Machine-learning estimates, not calculations

zinc-blende SiC, interstitial H and a single P atom replacing C side by side
functional: surrogate HSE06
binding energy (positive if they attract) (P_C(+1) + H_i(-1) → P_C–H_i(0)): 0.84 eV

wurtzite GaN, one P atom in place of a host N atom with Sb on the Ga sublattice as its nearest neighbour
functional: ML-predicted HSE06
binding energy (positive if they attract) (Fermi level at the valence band's top): -0.13 eV

m-HfO2, W substituting for Hf paired with a C_i interstitial
functional: ML-estimated HSE06
binding energy of the -2 complex: 0.91 eV

α-Al2O3, substitutional Se on the O site and In occupying one Al site side by side
functional: ML-HSE06
binding energy, neutral complex from neutral partners: 0.21 eV